Approximate values: calculated results with some random noise added.

System: Sc_Al or Sc_Ga at the AlN/GaN(0001) interface (2D concentration of 0.71×10¹⁴ atoms per cm²); functional: approximate r²SCAN; impurity segregation energy (interface minus bulk GaN): about -0.24 eV.
[approximate r²SCAN] The (+/0) donor level above the valence band for Ge on Ga's site next to Li on Ga's site in wurtzite GaN (P63mc) is -0.77 eV.
In this work, the migration barrier in all three dimensions for gold interstitial migration in rhombohedral LaAlO3 (R-3c, no. 167, triply positive) at the approximate HSE level is about 3.07 eV.
For a nearest-neighbor Ti_Ga–F_O pair in beta-Ga2O3, the approximate HSE binding energy Eb for (F_O–Ti_Ga)^{2+} from F_O^{+} + Ti_Ga^{+} (isolated defects minus complex) is about -1.1 eV.
Question: For In0.6875Al0.3125As0.0625Sb0.9375/Al0.4375In0.5625Sb on InSb(001), what is the band offset VBM(In0.6875Al0.3125As0.0625Sb0.9375) − VBM(In0.5625Al0.4375Sb) in approximate HSE06 + SOC? Answer: about -0.06 eV.
